Estimated by a model fitted to DFT

Task: estimate the estimated DFT-HSE06 result for F_O-N_O in cuprite Cu2O.
Answer: binding energy Eb for (F_O–N_O)⁰ formed from F_O⁺ + N_O⁻ (isolated defects minus complex) 0.47 eV

Task: estimate the surrogate DFT-HSE06 result for As_Al-Mg_Al in wurtzite AlN.
Answer: binding energy Eb for neutral pair from neutral constituents (isolated defects minus complex) 3.11 eV

Task: estimate the ML-estimated DFT-HSE06 result for Sc_Hf-Ni_i in HfO2 (Pca21).
Answer: binding energy Eb for Fermi level at the host's own trapped hole's level (isolated defects minus complex) 0.73 eV

Q: What does ML-predicted DFT-HSE06 give for Ge_Si-Pd_Si in Si-I?
A: The binding energy Eb for (Ge_Si–Pd_Si)⁺ formed from Ge_Si⁰ + Pd_Si⁺ (isolated defects minus complex) is 0.07 eV.

Q: What does estimated DFT-HSE06 give for Ca on Hf's site next to interstitial Be in HfZrO4 (Pc) (an ordered alloy)?
A: The binding energy Eb for EF = Ev + Eg/2 (isolated defects minus complex) is 1.08 eV.

Q: What does ML-estimated DFT-HSE06 give for S_O-W_Sn in cassiterite (SnO2)?
A: The binding energy Eb for (S_O–W_Sn)⁸⁺ formed from S_O⁶⁺ + W_Sn²⁺ (isolated defects minus complex) is -2.67 eV.

Task: estimate the surrogate DFT-HSE06 result for Ga_Zn-Nb_Zn in wurtzite ZnO.
Answer: binding energy Eb for (Ga_Zn–Nb_Zn)²⁺ formed from Ga_Zn⁺ + Nb_Zn⁺ (isolated defects minus complex) -0.46 eV

Q: What does ML-estimated DFT-HSE06 give for Cl_i-H_i in wurtzite GaN?
A: The binding energy Eb for (Cl_i–H_i)⁰ formed from Cl_i⁻ + H_i⁺ (isolated defects minus complex) is 1.45 eV.

Task: estimate the surrogate DFT-HSE06 result for Ti_C-Na_i in C (Fd-3m).
Answer: binding energy Eb for (Ti_C–Na_i)⁻ formed from Ti_C⁻ + Na_i⁺ + e⁻ (isolated defects minus complex) 2.25 eV

Task: estimate the surrogate DFT-HSE06 result for C on P's site next to Cl on P's site in zinc-blende InP (F-43m).
Answer: binding energy Eb for n-type limit, EF = Ec (isolated defects minus complex) 0.2 eV

Q: What does estimated DFT-HSE06 give for Al_Y-Fe_i in bixbyite Y2O3?
A: The binding energy Eb for (Al_Y–Fe_i)³⁺ formed from Al_Y⁰ + Fe_i³⁺ (isolated defects minus complex) is 1.1 eV.

Q: What does ML-predicted DFT-HSE06 give for Nb_La-V_La in A-La2O3?
A: The binding energy Eb for EF = Ev + Eg/2 (isolated defects minus complex) is 1.18 eV.